Within ML-r²SCAN+rVV10, glassy Ta₀.₈₇Zr₀.₁Ti₀.₀₃O₂.₄₃₅ (remark: a learned potential made the glass) is found to have an energy of formation from the elements of -3.1 eV atom⁻¹. Within ML-r2SCAN, Fr₂MgI₂Cl₂ (space group I4/mmm) is found to have a bulk modulus B of 14 GPa. Im-3m Ta(110) on P21/c La2SiO5(10-1) was studied in ML-r²SCAN+rVV10 with HSE06 band edges (remark: this method failed a lab check), where its Ec − EF at the interface equals 1.9 eV. Within ML-r²SCAN and r²SCAN+rVV10, AgInGeSe₄ (space group I-4) is found to have a static εr of 10. Within ML-r2SCAN, glassy AlSiTiOxNy (Al:Si:Ti = 47:31:22, O:N = 82:18) (remark: a learned potential made the glass) is found to have a form. energy of -2.7 eV atom⁻¹. The (021) surface of S5Ga2Sb2 (space group Cmce) was studied in ML-RPBE, where its N adsorption energy (RPBE) equals 1.8 eV. Within ML-r²SCAN+U, Ga₂CrO₅ (space group Pnma) is found to have a bulk modulus B of 193 GPa. the NaMn₂Si₄ (0001) surface (space group R-3m) was studied in ML-RPBE, where its *OH adsorption energy ΔE from RPBE equals -0.7 eV.